Estimated by a model fitted to DFT

1. ferroelectric orthorhombic HfO2, W_Hf substitutional defect and one Re atom in place of a host Hf atom on neighbouring sites: ML-predicted HSE06 (remark: shallow levels aren't counted) transition level for -3/-5 relative to the VBM 5.38 eV
2. theta-Al2O3, B on the Al sublattice adjacent to Mg on the Al sublattice: ML-estimated HSE06 (remark: shallow levels aren't counted) ε(0/-1) − E_V 1.27 eV
3. HfZrO4 (Pc), C_Zr-La_Zr complex, an ordered alloy: ML-predicted HSE06 (remark: shallow levels aren't counted) ε(+1/0) above the valence band maximum 0.89 eV